Estimates, from a fitted model

Each compound, then its ML-estimated lattice thermal conductivity [W/(m K)]
ZnCuS$_{2}$ (#122) | 8.7
FeV$_{2}$Te | 12.6
Cu$_{0.01}$Bi$_{1.97}$Sn$_{0.03}$S$_{3}$ | 0.83
Zr2Fe3Mn | 10.0
Li$_{6}$CaLa$_{2}$AgAs$_{5}$ | 2.08
Zr$_{5}$Fe$_{1.17}$Sb$_{1.83}$ | 6.1
MgTi(NiS)$_{2}$ | 5.6
Gd$_{7}$Te$_{2}$Fe$_{2}$ | 2.16
Yb$_{0.658}$Sr$_{0.282}$Fe$_{4}$Sb$_{12.07}$ | 1.21
Ce$_{0.089}$La$_{0.801}$Fe$_{4}$Sb$_{12.02}$ (#204) | 1.44
Rb$_{3}$Er$_{3}$As$_{4}$Se$_{16}$ | 0.67
Tm$_{5}$CuBi$_{3}$ | 2.44
GeSbSe3 | 1.07
MgZr(NiSb)$_{2}$ (#216) | 3.54
Mn$_{6}$Ag$_{16}$As$_{7}$ | 0.67
BaTl$_{2}$Te$_{2}$ | 0.77
La$_{2}$Si$_{1.9}$Te$_{0.1}$O$_{7}$ | 1.96
LaSi$_{4}$Rh$_{2}$ | 4.95
Rb$_{1.9}$K$_{0.1}$Se$_{3}$ | 0.56
Tb$_{3}$ZrSb$_{5}$ | 2.13
TiSeO | 3.83
Ag0.003Cu0.007Bi2S3 (Pnma) | 1.01
OAs$_{2}$ (#14) | 4.39
NdLiBi$_{2}$ | 1.85